compound; space group; functional; conduction-band effective mass [mₑ]
C26H37ClO6SSi; P1; ML-r2SCAN+rVV10; 13.1
In2RbFrI4F4; Pnma; ML-r2SCAN+rVV10; 0.49
C12F16Br3O2; C2/c; ML-r2SCAN+rVV10; 8.9
TlNaRb2O3; P2_1/c; ML-DFT-r2SCAN; 0.45
Ga3Zn6B2Sb3H16N14; P2_1/c; ML-r2SCAN+rVV10; 0.68
B5H11NO5; Cc; ML-r2SCAN+rVV10; 3.9
TiSb2O7; Cm; ML-DFT-r2SCAN; 0.63
Mg2CrAs3O11; P-1; ML-r2SCAN+U; 2.07
VF3·2H2O; P2_1/c; ML-r2SCAN+U+rVV10; 31
IrCoGaAlSe6; Cmc2_1; ML-r2SCAN+rVV10; 2.29
Cr5Mg9Ra6N20; Pmmn; ML-DFT-r2SCAN; 3.1
C14H14IN3O2; P-1; ML-r2SCAN+rVV10; 6.8
RbUO3Br; P21/m; ML-DFT-r2SCAN; 25.5
ScCaLiCl6; P-31c; ML-r2SCAN+rVV10; 10.5
Be7Eu6H26; C2/m; ML-DFT-r2SCAN; 1.28
Sn2GeS4; P2_1/c; ML-r2SCAN+rVV10; 0.73